Surrogate-model predictions

Ag(100) with an Ir2P(110) overlayer / estimated r2SCAN+rVV10 / work of separation: 2.69 J/m²